{"compound": "Hf15N15O9Ti", "space_group": "R3", "method": "ML-r²SCAN", "m_h [m0]": 23}